In2O3(11−20) (corundum type)–TiAl(101) interface; ML-r²SCAN+rVV10 with HSE06 band edges; Φ_Bn -0.7 eV
TaSe2/SnS monolayer junction; ML-r²SCAN+rVV10; unrelaxed separation energy per unit area 0.4 J/m^2
Zr2NbGa (R3m); ML-r²SCAN; estimated electronic band gap 0.0 eV
Si15C17 (P-3m1, trigonal), (0001) slab; ML-r²SCAN; E_vac − E_VBM 5.1 eV
HfMnRuRh intermetallic (F-43m, cubic), (100) slab; ML-r²SCAN; workfunction 3.8 eV
C16H17AlBrNS (P-1, triclinic), neutral vacant S site, at the S-rich extreme; ML-r²SCAN; formation enthalpy 1.6 eV
TiMn3O8 (Cc); ML-r²SCAN+U and HSE06; static dielectric constant κ 19
Ni(100)/phosphorene monolayer junction; ML-r²SCAN+rVV10; unrelaxed separation energy per unit area 4.2 J/m^2
ZrCu5 on AlAs(001); ML-r²SCAN with HSE06 band edges (remark: this method failed a lab check); Φ_Bn 0.7 eV
fluorite-type SrF2(110)–CuAu(101) interface; ML-r²SCAN+rVV10 (remark: this method failed a lab check); work of separation 0.5 J/m^2
LaCo2SbN (Cmcm), (010) surface; ML-r²SCAN; surface energy 1.1 J/m^2
calcium gallium bismuth antimonide (CaGa2BiSb) (P-1, triclinic); ML-r²SCAN+rVV10; enthalpy of formation -0.4 eV atom⁻¹
cubic ScAl3(100)/rock-salt LiI(100) Schottky contact, lattice match 2; ML-r²SCAN+rVV10 with HSE06 band edges (remark: this method failed a lab check); Φ_Bn 2.0 eV
potassium barium vanadium sulfide (KBaVS4) (P2_1/m, monoclinic); ML-r²SCAN (remark: without LO-TO splitting); highest phonon wavenumber at q = 0 (without LO–TO splitting) 498 cm⁻¹
CaGeO3 (Pnma, orthorhombic), Cu at the O position; ML-HSE06 (remark: further charges may be stable); (+/0) level relative to the valence band maximum 3.0 eV
GeO2(110) (rutile type)–Ag(111) interface; ML-r²SCAN+rVV10 (remark: this method failed a lab check); work of separation 1.0 J/m^2